Pa(SeO4)2F in P-3m1, trigonal was studied in ML-r2SCAN, where its mean electron mass equals 5.1 m_e.